Estimates, from a fitted model

Columns: ML-estimated Debye temperature [K]; ML-estimated thermal conductivity κ [W/(m K)]
InClO | 240 6.3
LuCo | 280 36.6
Fe0.9Ni0.1 | 420 54
CaGd2ZnO5 | 410 1.90
TiPd2In | 240 8.5
In2CuPd3S4 | 220 3.18
HfSbPd2 | 190 10.1
NbPbS2 | 190 9.4
MoGe | 480 10.3
BaAs2Au2 | 190 8.7
GdPdGe | 260 10.2
EuIn4Rh2 | 230 15.9
LiBiTe2 (space group Pna21) | 170 0.75
Zr5Sn2P2 | 310 6.5
DyH5C4SeN2O7 | 320 1.52
Hf2Cr3Si4 | 480 5.5